Estimates from a network trained on simulations for known or invented materials:

We ran ML-r²SCAN on Sm2MnScO6(11-1) in P2_1/c, #14 (remark: 4f levels left out) and found that its ionization energy is 4.60 eV.
We ran ML-r2SCAN+rVV10 on VGaAg2Se4(01-12) in R-3, #148 and found that its ionization energy is 5.44 eV.
When Rb2Lu6SnI21Cl3(010) in P-1, #2 is calculated with ML-r²SCAN, the ionization energy is 6.45 eV.
We ran ML-r²SCAN on CuC6O4N8H4(100) in P4/mmm, #123 and found that its ionization energy is 7.00 eV.
When Li7Se2F3(010) in Cmmm, #65 is calculated with ML-r2SCAN+rVV10, the ionization energy is 4.74 eV.
We ran ML-r²SCAN on Al2GeO5(10-1) in C2/c, #15 and found that its ionization energy is 7.47 eV.
We ran ML-r²SCAN on Ca2HgO2Cl2(31-1) in C2/m, #12 and found that its ionization energy is 6.20 eV.
When the (010) surface plane of bromine(V) fluoride (BrF5) in Pnma, #62 is calculated with ML-r²SCAN, the ionization energy is 9.72 eV.
When the (100) surface of Ag2SiTe3 in Cmc21 is calculated with ML-r²SCAN, the ionization energy is 5.14 eV.
We ran ML-r²SCAN on La2SiO4I2(112) in P-1, #2 and found that its ionization energy is 6.23 eV.
We ran ML-r²SCAN on K11Ca2Hg4Bi3F32(-111) in P-1, #2 and found that its ionization energy is 6.37 eV.
When the (110) surface of HgZn2SeS2 in Cmc21 is calculated with ML-r2SCAN+rVV10, the ionization energy is 6.11 eV.
When ScBiO2Cl2(001) in P4/nmm, #129 is calculated with ML-r2SCAN+rVV10, the ionization energy is 7.81 eV.
When the (100) surface of BaGa4O7 in Pmn21 is calculated with ML-r2SCAN+U, the ionization energy is 5.67 eV.
We ran ML-r²SCAN on the (11-22) surface of CaCuAs in P63/mmc and found that its ionization energy is 3.37 eV.
We ran ML-r²SCAN on Mg2BeS3(010) in Cc, #9 and found that its ionization energy is 6.60 eV.